Properties predicted by machine learning (not simulated directly).

At the ML-HSE06+SOC level, the junction between Al0.875Ga0.125Sb and In0.625Al0.0625Ga0.3125As, (001) orientation, at the in-plane lattice constant of GaSb (remark: this method failed a lab check) shows a conduction band step from Al0.875Ga0.125Sb to In0.625Al0.0625Ga0.3125As of -1.29 eV.

According to ML-r2SCAN+rVV10, a Nb2GaC (0001)/TiO2 (110) [P4_2/mnm] junction (remark: this method failed a lab check) has a work of separation per unit area of 2.58 J/m².

At the ML-HSE06 level, lithium aluminate (LiAlO2) (I-42d) shows an optical permittivity ε_opt of 2.59.

According to ML-r2SCAN+rVV10, Y5SbSe4 (Pmm2) has a G of 43.3 GPa.

According to ML-r2SCAN, a-ZrO2 with a ReSi overlayer (remark: a learned potential made the glass; this method failed a lab check) has an eWF of 4.02 eV.

According to ML-r2SCAN+U, Pu3Na4Ba5O17 (Immm) has an effective mass of electrons of 23.1 m_0.

At the ML-r2SCAN level, In and Zn on each other's sites in ZnIn2SnF6 (R-3) (charge: 0) shows a formation energy of a close antisite pair of 1.04 eV.

According to ML-HSE06+SOC, the junction between In0.375Al0.5Ga0.125As and AlAs0.375Sb0.625, (001) orientation, at the in-plane lattice constant of InP (remark: this method failed a lab check) has a conduction band step from In0.375Al0.5Ga0.125As to AlAs0.375Sb0.625 of 0.40 eV.

According to ML-r2SCAN, Ir2TaTiY (I-4m2) has a K0 of 174 GPa.

According to ML-r2SCAN+U, Co4Sr5SbO15 (P4/mmm) has a G of 91 GPa.

At the ML-r2SCAN+rVV10 level, amorphous Ta45Se35P20 oxide (remark: a learned potential made the glass) shows a formation energy relative to the pure elements of -2.26 eV per atom.

According to ML-r2SCAN, the (110) surface of Cr4CAs3 (I422) has an electron work function of 4.92 eV.

At the ML-r2SCAN and r2SCAN+rVV10 level, AgHgPS4 (Pc) shows a static relative permittivity of 12.4.

At the ML-r2SCAN+rVV10 level, PbBiCa2RbCs (P4mm) shows an estimated Eg of 0.20 eV.

According to ML-HSE06, a dysprosium-for-hydrogen substitution in Sc3HO2S2 (P3m1) (remark: further charges may be stable; 4f levels left out) has a charge-state transition level (-/0) referenced to the VBM of 2.61 eV.

According to ML-r2SCAN, the (101) surface of WTaRu2O8 (Pm) has a specific surface energy of 1.35 J/m².